# Output of a DFT surrogate for materials that may not exist (not first-principles results)

With ML-RPBE, we obtain for the (0 0 1) facet of orthorhombic Y₃CoPdCu₄Si₆ [F222] a RPBE ΔE_ads(*Cl) of -1.9 eV.
Calculations on the (1 1 2) facet of tetragonal Sc₅Sb₄O [I4/mmm] with ML-BEEF-vdW, on RPBE's structures yield a BEEF-vdW oxygen adsorption energy E_ads of -1.8 eV.
Calculations on the (102) surface of UVAs2 [P4/nmm] with ML-DFT (r2SCAN) yield a H adsorption energy (r2SCAN) of -0.5 eV.
With ML-RPBE, we obtain for the (20-1) surface of ZnNi9O10 [P-1] an energy of adsorption of OH (GGA-RPBE) of 1.3 eV.
With ML-DFT (r2SCAN), we obtain for the (110) surface of MnCuRuGe [F-43m] a Cl adsorption energy (r2SCAN) of -1.5 eV.
Calculations on the (101̄0) facet of hexagonal Na₂Sc₃SbO₈ [P6₃mc] with ML-RPBE yield an energy of adsorption of OH (GGA-RPBE) of 0.9 eV.
Calculations on the (0001) surface of AgBiSe2 [P-3] with an ML model of the study of adsorption in HSE06 (starting from r2SCAN+rVV10's structures) yield a CO adsorption energy (HSE06) of -0.2 eV.
Calculations on the (1 0 1̄) facet of monoclinic Zr₂ScZn [P2₁/m] with an ML model of the study of adsorption in HSE06 (starting from r2SCAN+rVV10's structures) yield a CO adsorption energy (HSE06) of -3.3 eV.